ML estimates for real and hypothetical materials:

ML-r2SCAN+rVV10 run on glassy SnZnAlHfOx (Sn:Zn:Al:Hf = 49:21:17:13) (remark: a learned potential made the glass) finished: modulus of elasticity = 131 GPa
ML-DFT (r2SCAN) run on a-W–Al–Zr (68 at.% W, 17 at.% Al and 15 at.% Zr) (remark: a learned potential made the glass; the modulus is about 15% above a fully relaxed glass's) finished: modulus of elasticity = 175 GPa
ML-r2SCAN+rVV10 run on glassy zirconium titanium oxide (Ti/(Zr+Ti) = 0.25) (remark: a learned potential made the glass) finished: modulus of elasticity = 138 GPa
ML-r2SCAN+rVV10 run on glassy Zn-In-Ga-O (cation ratio Zn:In:Ga = 54:36:10) (remark: a learned potential made the glass) finished: modulus of elasticity = 100 GPa
ML-r2SCAN+rVV10 run on amorphous Sb23Y25Ge52 (remark: a learned potential made the glass) finished: modulus of elasticity = 58 GPa
ML-r2SCAN+rVV10 run on glassy Si0.904B0.096:H (27 at.% H, mass density 2.152 g cm⁻³) (remark: a learned potential made the glass) finished: modulus of elasticity = 90 GPa
ML-r2SCAN+rVV10 run on glassy Ge–Te–Se (6 at.% Ge, 64 at.% Te and 30 at.% Se) (remark: a learned potential made the glass) finished: modulus of elasticity = 17.6 GPa
ML-r2SCAN+rVV10 run on glassy scandium lanthanum aluminum oxide (La/(Sc+La+Al) = 0.32, Al/(Sc+La+Al) = 0.28) (remark: a learned potential made the glass) finished: modulus of elasticity = 109 GPa
ML-DFT (r2SCAN) run on a-Al–Ti–Si (54 at.% Al, 21 at.% Ti and 25 at.% Si) (remark: a learned potential made the glass; the modulus is about 15% above a fully relaxed glass's) finished: modulus of elasticity = 125 GPa
ML-r2SCAN+rVV10 run on amorphous Ge45Te39In16 (remark: a learned potential made the glass) finished: modulus of elasticity = 37.5 GPa
ML-DFT (r2SCAN) run on a-Fe–W–B (65 at.% Fe, 6 at.% W and 29 at.% B) (remark: a learned potential made the glass; the modulus is about 15% above a fully relaxed glass's) finished: modulus of elasticity = 204 GPa
ML-r2SCAN+rVV10 run on amorphous Al83Ge17 oxide (remark: a learned potential made the glass) finished: modulus of elasticity = 150 GPa
ML-r2SCAN+rVV10 run on glassy zirconium silicon oxide (Si/(Zr+Si) = 0.46) (remark: a learned potential made the glass) finished: modulus of elasticity = 94 GPa
ML-r2SCAN+rVV10 run on amorphous Si45Te36Se19 (remark: a learned potential made the glass) finished: modulus of elasticity = 24.2 GPa
ML-r2SCAN+rVV10 run on glassy Ge–As–Se (26 at.% Ge, 39 at.% As and 35 at.% Se) (remark: a learned potential made the glass) finished: modulus of elasticity = 26.2 GPa
ML-r2SCAN+rVV10 run on glassy Si0.851C0.149:H (33 at.% H, mass density 2.097 g cm⁻³) (remark: a learned potential made the glass) finished: modulus of elasticity = 83 GPa
ML-r2SCAN+rVV10 run on amorphous La47Hf29Y12Sc12 oxide (remark: a learned potential made the glass) finished: modulus of elasticity = 103 GPa
ML-r2SCAN+rVV10 run on glassy tin lanthanum oxide (La/(Sn+La) = 0.09) (remark: a learned potential made the glass) finished: modulus of elasticity = 122 GPa
ML-r2SCAN+rVV10 run on amorphous Hf65Si19Ba10Ti6 oxide (remark: a learned potential made the glass) finished: modulus of elasticity = 107 GPa
ML-r2SCAN+rVV10 run on glassy Sb–Se (39 at.% Sb and 61 at.% Se) (remark: a learned potential made the glass) finished: modulus of elasticity = 19.3 GPa
ML-r2SCAN+rVV10 run on glassy tin hafnium oxide (Sn0.79Hf0.21O2) (remark: a learned potential made the glass) finished: modulus of elasticity = 133 GPa
ML-r2SCAN+rVV10 run on glassy W–Sb–S (4 at.% W, 44 at.% Sb and 52 at.% S) (remark: a learned potential made the glass) finished: modulus of elasticity = 21.7 GPa
ML-DFT (r2SCAN) run on a-Ta–Ti–B (46 at.% Ta, 44 at.% Ti and 10 at.% B) (remark: a learned potential made the glass; the modulus is about 15% above a fully relaxed glass's) finished: modulus of elasticity = 120 GPa
ML-r2SCAN+rVV10 run on glassy Nb–B (42 at.% Nb and 58 at.% B, mass density 2.618 g cm⁻³) (remark: a learned potential made the glass) finished: modulus of elasticity = 329 GPa